# Properties predicted by machine learning for possibly hypothetical materials

When SnO2–MgO–In2O3 glass (42.8 mol% SnO2, 41.6 mol% MgO, 15.6 mol% In2O3) is calculated with ML-r²SCAN+rVV10 (remark: a learned potential made the glass), the Young's modulus E is 123 GPa.
When a (100) slab of Sr2GaSnN (space group P21/m, No. 11) is calculated with ML-r2SCAN, the surface formation energy is 0.6 J m⁻².
We ran ML-HSE06 on Tm on Sn's site in SnSe (space group Pnma) (remark: further charges may be stable; 4f levels left out) and found that its trap level Et − Ev (0/+1) is 1.0 eV.
We ran ML-r²SCAN+rVV10 on orthorhombic Cr3C2(100)/trigonal BaMg2Bi2(0001) (remark: this method failed a lab check) and found that its work of interfacial separation is 2.0 J m⁻².